# Output of a DFT surrogate

ML-r2SCAN+rVV10 with HSE06 band edges run on P21/c SrNb2O6(101) on Fm-3m Rb2PbCl6(110) finished: valence-band edge of SrNb2O6 above that of Rb2PbCl6 = 0.4 eV